A fitted model's guesses (not simulated directly).

When La-Al-O glass (cation ratio La:Al = 50:50) is calculated with ML-r2SCAN with HSE06's shift (remark: a learned potential made the glass; this method failed a lab check), the predicted Tauc gap is 5.63 eV.

We ran ML-HSE06 on silicon tantalum aluminum titanium oxide glass (Si0.42Ta0.38Al0.1Ti0.1O2.14) (remark: a learned potential made the glass) and found that its predicted gap with tail states is 4.67 eV.

We ran ML-r2SCAN+rVV10 on the GeP2S6 bilayer (remark: this method failed a lab check) and found that its work of separation is 0.259 J/m².

We ran ML-r2SCAN+rVV10 on the (100) surface of Ba2BiInS5 in Cmc21 (from the bulk band edges) and found that its ionization energy is 4.97 eV.

When the 1L-SnS/As(01-12) interface is calculated with ML-r2SCAN+rVV10, the unrelaxed work of separation is 0.41 J/m².

When Ca2PdRh3Sn4 in P-4m2 is calculated with ML-r2SCAN, the predicted band gap is 0.00 eV.

When the point defect Vac_Sr[0] in monoclinic Sr3P4 in C2, no. 5 (Sr-rich) is calculated with ML-r2SCAN+rVV10, the defect formation energy is 4.52 eV.

When the rhombohedral Na8HfSi6O18 (01-15) surface in R-3m, no. 166 is calculated with ML-r2SCAN, the ionization energy is 4.61 eV.

When monoclinic Mg4Al3 in C2/m, no. 12 is calculated with ML-r2SCAN, the energy of formation is 0.04 eV/atom.

When the point defect F_O in rhombohedral Sr6GdRh(BO3)6 in R-3, no. 148 is calculated with ML-r2SCAN with HSE06 band edges (remark: further charges may be stable), the transition level above valence band (+1/0) is 3.02 eV.

We ran ML-r2SCAN on monoclinic Ba2Ta2O7 in C2/m, no. 12 and found that its energy of formation is -3.21 eV/atom.

We ran ML-HSE06+SOC on a GaSb/Al0.5625In0.4375As heterostructure, coherently strained to (001)-oriented InP (remark: this method failed a lab check) and found that its hole barrier from the first layer into the second is 1.17 eV.

We ran ML-r2SCAN+rVV10 with HSE06 band edges on Tl(0001) in contact with CaF2(110) and found that its electron barrier is 3.91 eV.

When Os(0001) in contact with NaCl(110) is calculated with ML-r2SCAN+rVV10 with HSE06 band edges, the electron barrier is 2.84 eV.

When the point defect Vac_Sr in monoclinic BaSrC3 in C2/m, no. 12 is calculated with ML-HSE06 (remark: further charges may be stable), the transition level above valence band (0/-1) is 0.26 eV.

We ran ML-r2SCAN+U on orthorhombic SrCr10O15 in Cmce, no. 64 and found that its bulk modulus is 175 GPa.

We ran ML-r2SCAN on orthorhombic Mg12NiAg3Au8 in Pmma, no. 51 and found that its shear modulus is 31.8 GPa.

We ran ML-r2SCAN, quasi-harmonic to first order on Pb2InTaO6 in C2/m and found that its mean linear thermal expansion at 300 K by r2SCAN is 7.9 10⁻⁶/K.

We ran ML-r2SCAN on amorphous Co68Zr20Ni12 (remark: a learned potential made the glass; the modulus is about 15% above a fully relaxed glass's) and found that its Young's modulus is 134 GPa.

We ran ML-r2SCAN on Ni-Co-P glass (25 at.% Co and 12 at.% P, balance Ni) (remark: a learned potential made the glass) and found that its density is 8.49 g/cm³.

We ran ML-r2SCAN on SiMgON glass (31.5 at.% Si, 8.4 at.% Mg, 37.9 at.% O and 22.3 at.% N) (remark: a learned potential made the glass) and found that its formation energy is -2.15 eV/atom.

We ran ML-r2SCAN on the triclinic TiCd2Si2O8 (101) surface in P1, no. 1 (from the bulk band edges) and found that its ionization energy is 7.17 eV.

We ran ML-r2SCAN+U on Ca2CrReO6 in P21/c (at 300 K) and found that its isotopically pure lattice thermal conductivity is 7.3 W/(m K).

We ran ML-r2SCAN on Zr6As2O in C2/m and found that its shear modulus is 72 GPa.

When C6H11N3O6 in P-1 is calculated with ML-r2SCAN+rVV10, the predicted band gap is 3.39 eV.

When monoclinic CsHoCdTe3 in C2/c, no. 15 is calculated with ML-HSE06, the electronic permittivity is 5.94.

We ran ML-r2SCAN+rVV10 with HSE06 band edges on Cu2SnTe3(010) (Imm2)/Ca4Bi2O(001) (I4/mmm), lattice match 2 (remark: this method failed a lab check) and found that its electron barrier is 1.13 eV.

We ran ML-r2SCAN on the monoclinic Ti12Sn3PbO32 (010) surface in C2, no. 5 and found that its surface energy is 1.18 J/m2.

We ran an ML model of a dielectric-dependent hybrid+SOC on BaSnO3/BaZr0.75Hf0.25O3 on YInO3(001) (remark: this method failed a lab check) and found that its hole barrier from the first layer into the second is -0.25 eV.

When aluminum silicon titanium oxide glass (Al0.72Si0.18Ti0.1O1.64) is calculated with ML-r2SCAN (remark: a learned potential made the glass), the formation energy is -3.09 eV/atom.

When Se-Sb-Ge glass (14 at.% Sb and 9 at.% Ge, balance Se) is calculated with ML-r2SCAN+D3 (remark: a learned potential made the glass), the formation energy is -0.07 eV/atom.

When As/V site exchange in monoclinic vanadyl arsenate (VO(AsO4)) in P2_1/c, no. 14 (charge: 0) is calculated with ML-r2SCAN, the energy to exchange two nearby atoms is 1.35 eV.